Approximate values from a learned model for possibly hypothetical materials (not simulated directly)

Calculations on Sc₂MoIrO₈ (No. 65) (at 300 K) with ML-DFT-r2SCAN yield a lattice contribution to thermal conductivity in the isotopically pure limit of 14.2 W/(m·K). With ML-DFT-r2SCAN, we obtain for a Mg₃Te₂Se(133̄) slab (No. 9) a surface energy of 0.43 J/m2. With an ML model of the study of adsorption in HSE06 (starting from r2SCAN+rVV10's structures), we obtain for an AgIrS₂(0001) slab (No. 166) an E_ad of O using HSE06 of 2.14 eV. With ML-DFT-r2SCAN, we obtain for CaY₉HfIn₃SiO₂₃ (No. 2) a static dielectric constant of 16.9. Calculations on silicon boron yttrium oxynitride glass (Si₀.₆₃B₀.₂Y₀.₁₇O₁.₆₀₆N₀.₁₄) with ML-r2SCAN+rVV10 (remark: a learned potential made the glass) yield an energy of formation of -2.86 eV atom⁻¹. Calculations on PbSnCl4 (P21/c) with ML-r2SCAN+rVV10 yield a m_h of 1.15 mₑ. Calculations on substitutional carbon on the oxygen site in Sr₃(PO₄)₂ (No. 166) with ML-DFT-HSE06 (remark: further charges may be stable) yield an ε(-/0) − E_v of 4.24 eV. With ML-HSE06 + spin-orbit coupling, we obtain for the GaAs/GaAs₁₋ₓPₓ (x = 0.8125) interface, coherently strained to (001)-oriented InP (remark: this method failed a lab check) a conduction band offset ΔE_c (positive if lower in the first layer) of 0.18 eV. With ML-r2SCAN+rVV10, we obtain for In₀.₄₄Sn₀.₃₉Al₀.₁₂Zn₀.₀₅O₁.₆₇ glass (remark: a learned potential made the glass) an E of 119 GPa. Calculations on amorphous Si63Na19Ba18 oxide with ML-r2SCAN+rVV10 (remark: a learned potential made the glass) yield a mass density ρ_m of 3.08 g cm⁻³. Calculations on interstitial zirconium in Ba₆ZrO₈ (No. 225) with ML-r2SCAN with HSE06 band edges (remark: further charges may be stable) yield an ε(-/0) − E_v of 4.17 eV. Calculations on yttrium lanthanum boron oxynitride glass (Y₀.₇₁La₀.₂₂B₀.₀₇O₁.₂₆₅N₀.₁₅₆) with ML-DFT-r2SCAN (remark: a learned potential made the glass) yield a total dielectric constant (electronic + ionic) of 20.6. With ML-DFT-r2SCAN, we obtain for Ca₂Pt₃CuSi₄ (No. 115) a B_0 of 131 GPa. With ML-r2SCAN+rVV10, we obtain for C2H7AgF6O (P21/c) a m_h of 7.1 mₑ. With ML-DFT-r2SCAN, we obtain for a Nb₃Se₂Te₄(100) slab (No. 86) a surface energy of 0.21 J/m2. With ML-DFT-r2SCAN, we obtain for the HfRh–O-terminated diamond(001) interface an interfacial energy of -5.37 J/m2. With an ML model of the study of adsorption in HSE06+D4 (starting from r2SCAN's structures), we obtain for a ZrAlGa₂Cu₄(111) slab (No. 129) a HSE06+D4 adsorption energy of sulfur of -2.35 eV. Calculations on Os₂Ni₅Al₈ (No. 65) with ML-DFT-r2SCAN yield an estimated band gap of 0.00 eV. Calculations on C₁₆H₂₄Cl₆O₂₂ (No. 2) with ML-r2SCAN+rVV10 yield an estimated band gap of 1.93 eV. With ML-DFT-r2SCAN, we obtain for a MgCu₄In(202̄1) slab (No. 186) a surface energy of 1.36 J/m2. Calculations on AgGe (No. 198) with ML-DFT-r2SCAN yield a modulus of elasticity in shear of 17.0 GPa. Calculations on S solute in Au at 500 K with ML-DFT-r2SCAN yield an intergranular segregation free energy of -0.69 eV. Calculations on a W₃Se₄S₂(0001) slab (No. 187) (from the bulk band edges) with ML-DFT-HSE06 yield an ionization potential of 5.37 eV. With ML-DFT-r2SCAN, we obtain for Cd₈Be₃O₁₁ (No. 9) (remark: without LO-TO splitting) an ω_max(Γ) of 794 cm-1.